- monoclinic MgCuZn in C2/c, (11-1) face: ML-RPBE E_ads of CH3 (RPBE) 0.81 eV
- tetragonal YbMn2Ge2 in I4/mmm, (112) face: ML-DFT-r2SCAN adsorption energy E_ads of H at the r2SCAN level -0.43 eV
- tetragonal CoI2O3 in P4/mmm, (100) face: an ML model of the study of adsorption in HSE06+D4 (starting from r²SCAN's structures) E_ads(O) from HSE06+D4 2.42 eV
- cubic Ca2Zr36O39 in Fm-3m, (100) face: ML-RPBE RPBE adsorption energy of N -2.46 eV